amorphous As26Ge31Te34Se9 by ML-r2SCAN+D3 (remark: a learned potential made the glass) -> energy of formation 0.06 eV/atom
Fe2S3 (space group Cmc21) by ML-HSE06 -> predicted energy gap 1.97 eV
Nb2WO8 (space group P1, No. 1), missing niobium atom by ML-r2SCAN with HSE06 band edges (remark: further charges may be stable) -> acceptor ionization energy (0/-1) 1.70 eV
WO2(111) (tugarinovite structure)–Ir(111) interface by ML-r2SCAN+rVV10 (remark: this method failed a lab check) -> interfacial work of separation 2.22 J m-2
ordered W0.5Mo0.5S2 (space group Amm2, No. 38), hydrogen in an interstitial position by ML-r2SCAN+rVV10 with HSE06 band edges (remark: further charges may be stable) -> donor level (+1/0) above E_v 0.97 eV
ReB2(11−20) (rhenium diboride structure)–Mo(110) interface by ML-r2SCAN+rVV10 (remark: this method failed a lab check) -> interfacial work of separation 5.67 J m-2
Au3Si(210) (space group Pm-3m, No. 221) by ML-RPBE -> adsorption energy of atomic nitrogen at the GGA-RPBE level 0.75 eV
KCuF4 (space group P21/c) by ML-r2SCAN+U (remark: without LO-TO splitting) -> ω_max(Γ) 629 cm⁻¹
SnO2(101) [P4_2/mnm] with a Co2Si(001) [Pnma] overlayer by ML-r2SCAN+rVV10 (remark: this method failed a lab check) -> interfacial work of separation 2.46 J m-2
KPb2Br5 (space group I4/mcm), (101) surface, from the bulk band edges by ML-r2SCAN+rVV10 -> IP 6.77 eV
Ge0.96875Sn0.03125–Al0.125Ga0.875P heterointerface, (110) orientation, at the in-plane lattice constant of AlAs0.75P0.25 by ML-HSE06+SOC (remark: this method failed a lab check) -> ΔE_v (first layer relative to the second layer) 1.15 eV
YIr2 on ZnS(110) by ML-r2SCAN -> interfacial energy per unit area (γ_int) 0.02 J m-2
NdSc3Se6 (space group P2_1/m, No. 11), magnesium-for-neodymium substitution by ML-HSE06 (remark: further charges may be stable; 4f levels left out) -> acceptor ionization energy (0/-1) 0.02 eV
LaB6 on GaN(000-1) by ML-r2SCAN with HSE06 band edges (remark: this method failed a lab check) -> Φ_Bn 0.98 eV
Cd2Ge3SbP5 (space group P3) by ML-r2SCAN -> ε_∞ 12.8
Sr2SiO4 (space group Pnma), neutral Si vacancy, Si-rich by ML-r2SCAN -> formation enthalpy 13.42 eV
melt-quenched amorphous Zn37.8Mg5.7Zr4.3O52.2 by ML-r2SCAN+rVV10 (remark: a learned potential made the glass) -> formation energy E_f -1.95 eV/atom
B2O3(01−11) (trigonal boria structure)–W(110) interface by ML-r2SCAN+rVV10 with HSE06 band edges -> Φ_Bn 3.37 eV
V2Pt(010) (space group Cmcm, No. 63) by ML-r2SCAN -> specific surface energy 2.32 J m-2
CaMgMo2N4 (space group P-3m1), (10-10) surface by ML-r2SCAN+rVV10 -> specific surface energy 2.65 J m-2
MgTiPtCu (space group F-43m, No. 216) by ML-r2SCAN -> plasma frequency 4.00 eV
Y6Ta2Ge3P6Ru9 (space group P-3m1) by ML-r2SCAN -> K_0 169 GPa
ScAl3 on AlGaN2(10-10) by ML-r2SCAN with HSE06 band edges (remark: this method failed a lab check) -> Φ_Bn 1.51 eV
crystalline V3Ti on amorphous HfO2 with 7 O/nm² between them by ML-r2SCAN (remark: a learned potential made the glass) -> unrelaxed work of separation 3.16 J m-2
Ba3InSn2O9 (space group P-3m1, No. 164) by ML-r2SCAN -> ΔH_f -2.34 eV/atom
LiAt (space group F-43m, No. 216), temperature: 300 by ML-r2SCAN -> r2SCAN-BTE orientationally averaged lattice thermal conductivity at room temperature in the isotopically pure limit 2.96 W/m-K
TbGaSi4(110) (space group F-43m, No. 216) by ML-r2SCAN -> specific surface energy 0.77 J m-2
CuNiSc2O6 (space group P2_1/m, No. 11) by ML-r2SCAN+U -> K_0 185 GPa
Cs2LaSmS4(011) (space group Pmma, No. 51), from the bulk band edges by ML-r2SCAN+rVV10 (remark: 4f levels left out) -> IP 4.46 eV
Au(110)/BiOBr monolayer by ML-r2SCAN+rVV10 with HSE06 band edges (remark: this method failed a lab check) -> Φ_Bn -0.28 eV
RuZn3 on O-terminated diamond(100) by ML-r2SCAN with HSE06 band edges (remark: this method failed a lab check) -> Φ_Bn 3.46 eV
Hf2Pt2Ge(100) (space group P4_2/mnm, No. 136) by ML-r2SCAN -> r²SCAN adsorption energy of S -2.68 eV